Within ML-r2SCAN and r2SCAN+rVV10, Sb2O3 (P21/c) is found to have an εs of 12.6.

orthorhombic Li2NiMn2AlO8 (No. 19) was studied in ML-r2SCAN+U and HSE06, where its εs equals 10.6.

Within ML-r2SCANh, VON (P21/c) is found to have an εs of 31.3.

Within ML-r2SCAN, monoclinic Sr3GeO4 (No. 11) is found to have an εs of 14.2.